Estimates for ideal, clean interfaces

Task: estimate the surrogate r²SCAN+rVV10 result for AuZn (100) on DyH2 (111).
Answer: W_sep 2.29 J m-2

Task: estimate the surrogate r²SCAN+rVV10 result for Pm-3m SrMg(100) on Cmcm NbB(001).
Answer: W_sep 2.51 J m-2

Task: estimate the surrogate r²SCAN+rVV10 result for Ca2GeO4 (100) on B (11-20).
Answer: W_sep 3.03 J m-2

Task: estimate the surrogate r²SCAN+rVV10 result for the zircon-type YVO4 (110)/In (101) interface (remark: this method failed a lab check: a work of adhesion's change between two substrates).
Answer: W_sep 0.45 J m-2

Q: What does surrogate r²SCAN+rVV10 give for ZrS2 (0001) on PbO (100)?
A: The W_sep is 0.29 J m-2.

Q: What does surrogate r²SCAN+rVV10 give for CoSi2 (110) on TiPtSn (110) (remark: this method failed a lab check: work of separation)?
A: The W_sep is 3.13 J m-2.

Task: estimate the surrogate r²SCAN+rVV10 result for ZrIr3 (100) on NbC (100).
Answer: W_sep 3.82 J m-2

Task: estimate the surrogate r²SCAN+rVV10 result for Pmmn Ag3Sn(100) on Pm-3m Ca3PN(110) (remark: this method failed a lab check: work of separation).
Answer: W_sep 1.07 J m-2

Q: What does surrogate r²SCAN+rVV10 give for the B-terminated aluminium diboride-type NbB2 (0001)/Pt3Sn (111) interface (remark: this method has passed no lab check, and failed one on pairs that react)?
A: The W_sep is 2.98 J m-2.

Task: estimate the surrogate r²SCAN+rVV10 result for the rutile-type ZnF2 (100)/Zr (0001) interface (remark: this method has passed no lab check, and failed one on pairs that react).
Answer: W_sep 2.9 J m-2

Task: estimate the surrogate r²SCAN+rVV10 result for P42/mnm IrO2(110) on Fm-3m PtSn2(110).
Answer: W_sep 1.95 J m-2

Q: What does surrogate r²SCAN+rVV10 give for Ag (110) on CaZrO3 (100) (remark: this method failed a lab check: work of separation)?
A: The W_sep is 0.92 J m-2.